Rough figures, taken from calculations and perturbed at random.

Within the approximate r2SCAN+rVV10 with HSE06 band edges approximation, the valence band lineup (MoS2 measured from InGaP2) for R3m MoS2(0001) on P-4m2 InGaP2(112) [zincblende (110)] takes the value about -0.45 eV.
For a vacancy of Zr next to interstitial H in HfZrO4 (Pc, an ordered alloy) (remark: v_Zr can rearrange into a lower defect), we find the approximate HSE06 binding energy of the complex for Fermi energy at mid-gap (positive means attraction) to be 2.15 eV.
Going by approximate HSE06, the binding energy of the complex for Fermi energy at the valence band edge (positive means attraction) for the Ge_Si-Ge_Si complex in 4H-SiC (P6_3mc) should be -0.22 eV.
Within approximate HSE06, the binding energy of the complex for neutral defects (positive means attraction) for Sc on Ga's site next to interstitial F in wurtzite GaN (P63mc) (remark: Sc_Ga–F_i can rearrange into a lower defect; F_i can rearrange into a lower defect) comes to 0.30 eV.
In this work, the lowest obtained energy ΔE_min at 5.08 Å defect spacing and charge -1, measured from the closest-pair configuration for the Ti_Mo-F_S complex in 2H-MoS2 (P6_3/mmc) at the approximate r2SCAN level is 0.8 eV.
The metastable (2+/+) defect level above the top of the valence band that approximate r2SCAN assigns to S on O's site next to Sn on Ga's site in β-Ga2O3 (C2/m) is about 0.1 eV.
The table lists the approximate r2SCAN binding energy of the complex for Ge_Ga^+ + V_Ga^2- -> (Ge_Ga-V_Ga)^- (positive means attraction) for the V_Ga-Ge_Ga complex in GaN as about 1.4 eV.
For a system consisting of C on O's site next to Sc on Hf's site in HfZrO4 (Pc, an ordered alloy) (remark: the host may rearrange around C_O–Sc_Hf(+3)), the approximate r2SCAN metastable (4+/3+) defect level above the top of the valence band is about 1.42 eV.
Q: What is the approximate r2SCAN (0/-) defect level above the top of the valence band for the Be_B-B_N complex in h-BN (P6_3/mmc)? A: 2.75 eV.
